Machine-learned estimates follow: all values approximate what the named method would give, and none is a calculation or measurement. Some random noise has been added.

The estimated HSE06 functional places the E_bind for neutral pair from neutral constituents (positive = bound) for the Bi_N–Cr_i complex in wurtzite AlN (P63mc) at 1.0 eV.
Evaluating the binding energy (positive if they attract) (between neutral defects) for a complex of an interstitial zirconium atom and an interstitial tungsten atom in cubic BAs (F-43m) with estimated HSE06 gives 1.49 eV.
Question: For H at an interstitial site neighboring substitutional Ca in cubic diamond (C), what is the binding energy (positive if they attract) (between neutral defects) in estimated HSE06? Answer: 5.1 eV.
For a defect pair of a substitutional F impurity at the O site and a substitutional Li impurity at the Sn site in rutile stannic oxide, the binding energy for neutral defects (isolated defects minus complex) at the estimated HSE06 level of theory is 3.6 eV.
Estimated association energy for neutral pair from neutral constituents (energy cost of separating the pair) for Cl on O's site next to interstitial Na in wurtzite ZnO (P63mc) (estimated HSE06): about 0.0 eV.
[estimated HSE06] The Eb for neutral defects (positive if bound) for a Br-for-O substitution neighboring a C-for-O substitution in bromellite (beryllium monoxide) is 5.48 eV.
Applied to Al on Zn's site next to Re on Zn's site in zinc-blende ZnS (F-43m), estimated HSE06 gives the binding energy (positive if they attract) (between neutral defects) as about 0.6 eV.
